Surrogate-model predictions

Crystal & Theory & Remark & Work of separation [J/m²] \\
\hline
praseodymium oxytelluride (101)/CaGeN2 (110) & ML-estimated r2SCAN+rVV10 & - & 1.22 \\
gold (110)/lead chlorofluoride (001) & ML-estimated r2SCAN+rVV10 & this method failed a lab check: work of separation & 0.51 \\
Fm-3m ThN(111) on I4/mmm TiH2(112) & ML-estimated r2SCAN+rVV10 & - & 2.4 \\
Pd(111) on NiSi2(110) (fluorite structure) & ML-estimated r2SCAN+rVV10 & this method has passed no lab check, and failed one on pairs that react & 4.07 \\
Hf2Ge (112)/platinum diselenide (0001) & ML-estimated r2SCAN+rVV10 & - & 2.08 \\
Gd2BiO2 (001)/MgAu (111) & ML-estimated r2SCAN+rVV10 & - & 2.04 \\
neodymium oxyselenide (0001)/YCuS2 (001) & ML-estimated r2SCAN+rVV10 & - & 0.67 \\
tetragonal molybdenum dioxide (100)/zinc silicon nitride (010) & ML-estimated r2SCAN+rVV10 & this method failed a lab check: work of separation & 1.85 \\
Fd-3m Si(110) on P42/m PdS(110) & ML-estimated r2SCAN+rVV10 & - & 1.99 \\
niobium monoxide (100)/zirconium diboride (10-11) & ML-estimated r2SCAN+rVV10 & - & 3.92 \\
hexagonal niobium nitride (10-10)/cubic cadmium sulfide (110) & ML-estimated r2SCAN+rVV10 & this method failed a lab check: work of separation & 0.45 \\
HfRu (110)/Mo3B2 (100) & ML-estimated r2SCAN+rVV10 & - & 4.6 \\